We used a machine-learned model to estimate what the named method would give for every value below; these are not calculations or measurements. Some random noise has been added.

ML-predicted HSE06 | the N interstitial added to a monovacancy with four Bi substituted in its first shell in diamond-cubic germanium (Fd-3m) | trapping energy (energy released when the neutral cluster binds one more neutral interstitial) | 0.7 eV
The ML-predicted HSE06 functional places the complex binding energy for neutral pair from neutral constituents (positive means attraction) for a pair made of a vanadium interstitial and an Al interstitial in germanium at 1.32 eV.
With ML-predicted HSE06, the binding energy (positive if they attract) (between neutral defects) for the chlorine interstitial complexed with a silicon atom occupying a phosphorus lattice site in zinc-blende GaP (F-43m, No. 216) is 1.3 eV.
ML-predicted r2SCAN puts the impurity-modified work of separation for an overlayer of W(110) on rhombohedral perovskite-structured LaAlO3(11-20) with 12.4 atoms/nm² of N at the buried interface (remark: not checked against measurements) at 0.8 J/m2.
